Approximate values: calculated results with some random noise added.

The short answer is that the approximate r²SCAN energy barrier for three-dimensional migration for Ar diffusing interstitially in CSi (No. 216, 3C, neutral charge state) is about 1.8 eV.
The approximate r²SCAN energy barrier for three-dimensional migration for Fe diffusing interstitially in GeSi (No. 216, ordered zinc-blende, 1+ charge state, unpaired electrons: 3) (remark: The search reached its limit of time before it had tried every likely hop, so a lower path is likelier than usual) is 0.28 eV.
What does approximate HSE give for the E_mig within the (0 0 1) plane of Hf diffusing interstitially in MoS2 (No. 194, bulk 2H, neutral charge state) (remark: In r2SCAN a form with the displaced host atom further from the guest, or the host further rearranged, lies up to 0.3 eV below the lowest compact form; If the spin changes on the way, to 2 unpaired electrons, the barrier in r2SCAN could be as low as 1.14 eV)? 1.47 eV.
In the approximate HSE description of the S–vacancy pair moving on the As sublattice in As2GaIn (No. 115, ordered zinc-blende, 2+ charge state) (remark: The search reached its limit of time before it had tried every likely hop, so a lower path is likelier than usual; The guest and the vacancy have formal charges of one sign, so they may repel, and be kept together only by the definition), the migration barrier along [0 1 0] is 2.0 eV.
The approximate HSE functional places the migration barrier along [0 1 0] for Ti diffusing interstitially in F3Y (No. 62, orthorhombic, 4+ charge state) at 1.6 eV.
Entry for Au diffusing interstitially in CaF2 (No. 225, fluorite-type, 1+ charge state): approximate HSE energy barrier for three-dimensional migration = 1.48 eV.
The migration barrier along [1 0 0] that approximate r²SCAN assigns to O diffusing interstitially in Si2Ti (No. 70, C54) is 0.56 eV.
Next is Fe diffusing interstitially in S2W (No. 194, bulk 2H, 1+ charge state, unpaired electrons: 3), where approximate HSE puts the E_mig within the (0 0 1) plane at 0.70 eV.
If you need the energy barrier for three-dimensional migration for Sn diffusing interstitially in AlLaO3 (No. 167, rhombohedral, neutral charge state) (remark: r2SCAN's barrier changed by -0.60 eV from the smaller supercell to the larger, so it may not be converged in the cell's size), approximate HSE gives about 2.0 eV.
Going by approximate r²SCAN, the energy barrier for three-dimensional migration for Cl diffusing interstitially in GaSb (No. 216, zinc-blende, 1- charge state) should be 1.15 eV.
The migration barrier along [0 0 1] that approximate r²SCAN assigns to Pd migration by the interstitial mechanism in SiO2 (P3221, α-quartz, charge +1, unpaired electrons: 1) is 0.6 eV.
The energy barrier for three-dimensional migration that approximate r²SCAN assigns to C diffusing interstitially in Ag (No. 225, fcc) is 0.65 eV.
Note on S migration by the vacancy mechanism in AlAs (F-43m, zinc-blende, on As's site, paired with a vacancy of As, charge -2): energy barrier for three-dimensional migration with approximate r²SCAN is about 3.34 eV.
The approximate HSE functional places the E_mig within the (0 0 1) plane for F migration by the interstitial mechanism in MoS2 (P63/mmc, bulk 2H, charge -1) (remark: r2SCAN's barrier changed by -0.11 eV from the smaller supercell to the larger, so it may not be converged in the cell's size) at 1.42 eV.
Density functional theory with approximate r²SCAN puts the energy barrier for three-dimensional migration for K migration by the interstitial mechanism in BN (F-43m, zinc-blende, charge +1) at 1.5 eV.
